CaCO3 in Pnma, (101) surface / ML-r²SCAN / ionization potential (IP): 5.94 eV
Cs2Hg2I4Br2·H2O in Pc, (010) surface / ML-r²SCAN / ionization potential (IP): 6.02 eV
HfTe2O6 in Pa-3, (111) surface / ML-r2SCAN+rVV10 / ionization potential (IP): 6.33 eV
Sr2Ge in Pnma, (210) surface / ML-r²SCAN / ionization potential (IP): 2.80 eV
RbZnGa5SiTe4Se5 in P-1, (01-1) surface / ML-r²SCAN / ionization potential (IP): 5.04 eV
SnCrAgSe4 in Imma, (110) surface / ML-r²SCAN / ionization potential (IP): 5.47 eV
Co3Mn9Li4O24 in Pmn21, (010) surface / ML-r²SCAN / ionization potential (IP): 6.02 eV
AsSI in F-43m, (100) surface / ML-r2SCAN+rVV10 / ionization potential (IP): 5.74 eV
Sn2BeZrSe7 in C2, (021) surface / ML-r2SCAN+rVV10 / ionization potential (IP): 5.87 eV
SnTiGeO6 in P-31m, (10-11) surface / ML-r²SCAN / ionization potential (IP): 7.75 eV
C14H12CoN4O5 in C2/m, (110) surface / ML-r²SCAN / ionization potential (IP): 4.80 eV
Na5SnBiAs2 in P21/m, (101) surface / ML-r²SCAN / ionization potential (IP): 2.92 eV